Machine-learning estimates, not calculations

{"compound": "ZnO", "space_group": "P63mc", "system": "interstitial Mo diffusion, wurtzite, charge +3", "method": "surrogate HSE06", "rate-limiting migration barrier [eV]": 1.29}
{"compound": "monoclinic HfO2", "system": "As on Hf's site next to P on Hf's site", "method": "ML-HSE06", "complex binding energy, As_Hf(+1) + P_Hf(+1) → As_Hf–P_Hf(+2) [eV]": 0.57}
{"compound": "corundum (Al2O3)", "system": "nearest-neighbor pair of an O atom occupying an Al site and C substituting for Al", "method": "ML-predicted HSE06", "remark": "shallow levels aren't counted", "thermodynamic 0/-1 level above the valence band [eV]": 4.16}
{"compound": "Hf0.5Zr0.5O2 in hafnia's polar orthorhombic form, with Hf and Zr in alternate (001) planes", "system": "indium on the hafnium site next to zinc on the hafnium site", "method": "ML-estimated HSE06", "complex binding energy for total charge -1 [eV]": 0.5}